# Output of a DFT surrogate for real and hypothetical materials (not simulated directly)

Al0.5Ga0.5As0.8125Sb0.1875/Hg0.3125Zn0.6875S0.0625Te0.9375 on GaSb(110); ML-HSE06 + spin-orbit coupling (remark: this method failed a lab check); electron barrier from the first layer into the second: 0.37 eV
amorphous Sb17Ta10Se73; ML-r2SCAN with HSE06's shift (remark: a learned potential made the glass; this method failed a lab check); estimated Tauc gap: 1.33 eV
tetragonal Cu2O (cuprous oxide) (P43212, no. 96), native oxygen interstitial, defect formation energy minimized over growth conditions; ML-r2SCAN with HSE06 band edges (remark: further charges may be stable); formation energy with Fermi level in mid gap: 1.30 eV
hexagonal S2TaO3 (P-62m, no. 189), (10-11) facet; ML-r2SCAN meta-GGA; surface energy: 0.29 J/m2
amorphous Mo72Ca18Bi10 oxynitride with 26% N; ML-r2SCAN+rVV10 (remark: a learned potential made the glass); formation energy: -2.06 eV/atom
YPt3 deposited on SiGe (110); ML-r2SCAN meta-GGA; interface energy: -0.34 J/m²
orthorhombic AgMgInSe3 (C2221, no. 20), neutral selenium monovacancy, Se-rich growth conditions; ML-r2SCAN meta-GGA; defect formation energy: 2.38 eV
orthorhombic NiSbSe (Amm2, no. 38), Ni_Sb–Sb_Ni double antisite, charge: 0; ML-r2SCAN meta-GGA; energy to exchange two nearby atoms: 2.85 eV
a-Ge0.04Sb0.05Te0.87S0.04; ML-r2SCAN+rVV10 (remark: a learned potential made the glass); density: 5.64 g/cm³
monoclinic Y2MnIrO6 (P21/c, no. 14); ML-HSE06 hybrid DFT; energy of formation: -2.51 eV/atom
orthorhombic BaSrSnTe4 (Ama2, no. 40), (120) facet, from the bulk band edges; ML-r2SCAN+rVV10; ionization energy: 5.06 eV
YAs on AlN(10-10); ML-r2SCAN meta-GGA; interface energy: 2.21 J/m²
tetragonal Co2WSb (P42/mmc, no. 131); ML-r2SCAN+rVV10; shear modulus: 78 GPa
monoclinic Te3H28C10Se13O7 (P21/c, no. 14); ML-r2SCAN+rVV10; hole mass: 2.63 m_e
cubic RuAs12O20 (I23, no. 197); ML-r2SCAN, averaged at 300 K, over all directions; mean hole mass: 5.3 mₑ
β-(AlxGa1−x)2O3 (x = 0.375)/β-(AlxGa1−x)2O3 (x = 0.625) on β-Al1.25Ga0.75O3(010); an ML model of a dielectric-dependent hybrid + spin-orbit coupling (remark: this method failed a lab check); hole barrier from the first layer into the second: 0.09 eV